| formula | theory | remark | result |
|---|---|---|---|
| amorphous 69.3SiO2-15.7La2O3-10.5Y2O3-4.6Al2O3 (mol%) | ML-r²SCAN | a learned potential made the glass | estimated E_g including tail states 4.56 eV |
| amorphous Sb22As16S62 | ML-HSE06 | a learned potential made the glass | estimated E_gap (excl. tail states) 2.37 eV |